Surrogate-model predictions

Task: estimate the ML-predicted r²SCAN+rVV10 result for a film of ThRh3 (100) on As2Te3 (100) (remark: this method failed a lab check: work of separation).
Answer: W_sep 3.42 J m-2

Task: estimate the ML-predicted r²SCAN+rVV10 result for a film of YZn (100) on FeS2 (100) (remark: this method failed a lab check: work of separation).
Answer: W_sep 3.03 J m-2

Q: What does ML-predicted r²SCAN+rVV10 give for a film of MgCu2 (111) on Pm (0001)?
A: The W_sep is 2.76 J m-2.

Task: estimate the ML-predicted r²SCAN+rVV10 result for Pm-3m NdCd(110) on Cmce BaB2Se6(001) (remark: this method failed a lab check: work of separation).
Answer: W_sep 1.9 J m-2

Task: estimate the ML-predicted r²SCAN+rVV10 result for a film of Sr2NI (0001) on RbLuSe2 (11-20).
Answer: W_sep 0.29 J m-2

Task: estimate the ML-predicted r²SCAN+rVV10 result for a film of Ca2SnO4 (101) on NaTlO2 (10-14).
Answer: W_sep 0.87 J m-2

Q: What does ML-predicted r²SCAN+rVV10 give for a film of Rh (110) on SrO (100) (remark: this method failed a lab check: work of separation)?
A: The W_sep is 1.36 J m-2.

Task: estimate the ML-predicted r²SCAN+rVV10 result for F-43m TiPtGe(100) on Fm-3m GeTe(100).
Answer: W_sep 1.89 J m-2

Task: estimate the ML-predicted r²SCAN+rVV10 result for a film of LaTe (100) on BeO (10-10) (remark: this method failed a lab check: work of separation).
Answer: W_sep 0.92 J m-2

Task: estimate the ML-predicted r²SCAN+rVV10 result for a film of TiSi2 (111) (Fddd) on Ti3Ge (110).
Answer: W_sep 3.18 J m-2

Q: What does ML-predicted r²SCAN+rVV10 give for a film of PdCu3 (111) on TiTc (110)?
A: The W_sep is 4.13 J m-2.

Q: What does ML-predicted r²SCAN+rVV10 give for a film of Mo2GaC (0001) on Zr5Te4 (110)?
A: The W_sep is 2.56 J m-2.

Task: estimate the ML-predicted r²SCAN+rVV10 result for Fm-3m Ag(110) on I4/mmm Ba2HfS4(110) (remark: this method failed a lab check: work of separation).
Answer: W_sep 0.79 J m-2

Task: estimate the ML-predicted r²SCAN+rVV10 result for a film of TaIrTe4 (001) on TiSi2 (010) (Cmcm).
Answer: W_sep 1.18 J m-2

Q: What does ML-predicted r²SCAN+rVV10 give for a film of InGaP2 (100) [zincblende (110)] on ZnSe (110)?
A: The W_sep is 1.44 J m-2.

Q: What does ML-predicted r²SCAN+rVV10 give for P6422 TaSi2(0001) on Im-3m V(111)?
A: The W_sep is 4.8 J m-2.

Task: estimate the ML-predicted r²SCAN+rVV10 result for P21/c Sr2B2O5(101) on Cmc21 Gd3GaO6(110).
Answer: W_sep 1.51 J m-2

Q: What does ML-predicted r²SCAN+rVV10 give for a film of HfRu (110) on Ba2ZrO4 (001) (remark: this method failed a lab check: work of separation)?
A: The W_sep is 1.14 J m-2.

Task: estimate the ML-predicted r²SCAN+rVV10 result for Fd-3m TiW(111) [bcc (111)] on P6322 Ni3N(0001).
Answer: W_sep 5.77 J m-2

Task: estimate the ML-predicted r²SCAN+rVV10 result for a film of Mo5Ge3 (101) on CuAl2 (211).
Answer: W_sep 3.13 J m-2

Task: estimate the ML-predicted r²SCAN+rVV10 result for P-6m2 TaN(11-20) on I4/mmm NbGa3(101).
Answer: W_sep 3.28 J m-2

Q: What does ML-predicted r²SCAN+rVV10 give for a film of Mo (111) on ThO2 (111) (remark: this method failed a lab check: work of separation)?
A: The W_sep is 1.48 J m-2.

Task: estimate the ML-predicted r²SCAN+rVV10 result for Fm-3m Pd(100) on I-4 ZnAl2Se4(100) (remark: this method failed a lab check: work of separation).
Answer: W_sep 1.86 J m-2

Task: estimate the ML-predicted r²SCAN+rVV10 result for Fm-3m Al(111) on Fm-3m NaH(100) (remark: this method failed a lab check: work of separation).
Answer: W_sep 0.45 J m-2

Task: estimate the ML-predicted r²SCAN+rVV10 result for a film of LaB6 (111) on VTc (100).
Answer: W_sep 3.31 J m-2

Q: What does ML-predicted r²SCAN+rVV10 give for a film of TaSi2 (0001) on Pt2Si (101)?
A: The W_sep is 3.6 J m-2.

Task: estimate the ML-predicted r²SCAN+rVV10 result for Fm-3m VN(100) on P-6m2 MoP(10-10).
Answer: W_sep 1.78 J m-2

Q: What does ML-predicted r²SCAN+rVV10 give for a film of VB2 (10-12) on monoclinic Ga2O3 (100) (remark: this method failed a lab check: work of separation)?
A: The W_sep is 1.94 J m-2.

Task: estimate the ML-predicted r²SCAN+rVV10 result for a film of AlP (110) on Na3OCl (110).
Answer: W_sep 0.88 J m-2

Q: What does ML-predicted r²SCAN+rVV10 give for a film of SrAg5 (10-10) on MnPt (101)?
A: The W_sep is 2.31 J m-2.

Q: What does ML-predicted r²SCAN+rVV10 give for a film of PtGe (001) on PtP2 (100) (remark: this method failed a lab check: work of separation)?
A: The W_sep is 2.27 J m-2.

Task: estimate the ML-predicted r²SCAN+rVV10 result for a film of LaPt2 (111) on RbHoSe2 (10-14) (remark: this method failed a lab check: work of separation).
Answer: W_sep 1.25 J m-2